ML-r2SCAN+D3 predicts that amorphous Sb27Se55S18 (remark: a learned potential made the glass) has a formation energy of -0.07 eV/atom. ML-r2SCAN+D3 predicts that amorphous germanium-silicon-tellurium-selenium (7 at.% Ge, 44 at.% Si, 19 at.% Te and 30 at.% Se) (remark: a learned potential made the glass) has a formation energy of -0.14 eV/atom. ML-r2SCAN+D3 gives amorphous germanium-arsenic-tellurium-sulfur (26 at.% Ge, 18 at.% As, 42 at.% Te and 14 at.% S) (remark: a learned potential made the glass) a formation energy of 0.02 eV/atom. ML-r2SCAN+D3 gives amorphous arsenic-antimony-selenium (10 at.% As, 15 at.% Sb and 75 at.% Se) (remark: a learned potential made the glass) a formation energy of -0.02 eV/atom. ML-r2SCAN meta-GGA gives amorphous Mg52Si39Al5Ta4 oxide (remark: a learned potential made the glass) a formation energy of -2.94 eV/atom. ML-r2SCAN+D3 predicts that amorphous antimony-selenium-sulfur (19 at.% Sb, 58 at.% Se and 23 at.% S) (remark: a learned potential made the glass) has a formation energy of -0.01 eV/atom. ML-r2SCAN meta-GGA gives a-Si₁₆.₃Sc₁₂.₄Al₈.₈Y₂.₄O₄₄.₅N₁₅.₆ (remark: a learned potential made the glass) a formation energy of -2.72 eV/atom. ML-r2SCAN meta-GGA predicts that a-Si₁₉Ta₉Y₄.₇Ti₃.₂O₄₄.₂N₁₉.₉ (remark: a learned potential made the glass) has a formation energy of -2.40 eV/atom. ML-r2SCAN meta-GGA predicts that amorphous Ge82Sc18 oxide (remark: a learned potential made the glass) has a formation energy of -2.31 eV/atom. ML-r2SCAN meta-GGA gives a-Si₂₅.₉Mg₁₅.₉O₃₉.₆N₁₈.₆ (remark: a learned potential made the glass) a formation energy of -2.28 eV/atom. ML-r2SCAN meta-GGA gives amorphous Ta73Y27 oxide (remark: a learned potential made the glass) a formation energy of -3.06 eV/atom. ML-r2SCAN+D3 gives amorphous As5S95 (remark: a learned potential made the glass) a formation energy of -0.01 eV/atom. ML-r2SCAN meta-GGA gives amorphous As53Mg47 oxynitride with 38% N (remark: a learned potential made the glass) a formation energy of -1.72 eV/atom. ML-r2SCAN meta-GGA gives amorphous La73Si22Mg5 oxide (remark: a learned potential made the glass) a formation energy of -3.47 eV/atom. ML-r2SCAN+D3 gives amorphous arsenic-antimony-tellurium-sulfur (20 at.% As, 14 at.% Sb, 14 at.% Te and 52 at.% S) (remark: a learned potential made the glass) a formation energy of -0.06 eV/atom. ML-r2SCAN meta-GGA gives a-Al-Si-La-Mg-O (cation ratio Al:Si:La:Mg = 40:25:18:17) (remark: a learned potential made the glass) a formation energy of -3.17 eV/atom. ML-r2SCAN+D3 predicts that amorphous aluminum-arsenic-selenium (16 at.% Al, 13 at.% As and 71 at.% Se) (remark: a learned potential made the glass) has a formation energy of -0.26 eV/atom. ML-r2SCAN+D3 predicts that amorphous silicon-antimony-tellurium-selenium (22 at.% Si, 32 at.% Sb, 18 at.% Te and 28 at.% Se) (remark: a learned potential made the glass) has a formation energy of -0.08 eV/atom. ML-r2SCAN meta-GGA gives a-Si₁₉.₅Al₁₇.₁Sc₃.₂O₄₂.₂N₁₈.₁ (remark: a learned potential made the glass) a formation energy of -2.44 eV/atom. ML-r2SCAN meta-GGA predicts that a-Si-Y-Mg-O (cation ratio Si:Y:Mg = 41:38:21) (remark: a learned potential made the glass) has a formation energy of -3.29 eV/atom. ML-r2SCAN+D3 gives amorphous Ga45Ge8S35Te12 (remark: a learned potential made the glass) a formation energy of -0.50 eV/atom. ML-r2SCAN+D3 gives amorphous germanium-silicon-selenium (12 at.% Ge, 42 at.% Si and 46 at.% Se) (remark: a learned potential made the glass) a formation energy of -0.21 eV/atom. ML-r2SCAN+D3 gives amorphous Ga10As8S50Te32 (remark: a learned potential made the glass) a formation energy of -0.12 eV/atom. ML-r2SCAN+D3 gives amorphous germanium-silicon-antimony-tellurium-sulfur (19 at.% Ge, 22 at.% Si, 8 at.% Sb, 35 at.% Te and 16 at.% S) (remark: a learned potential made the glass) a formation energy of -0.06 eV/atom.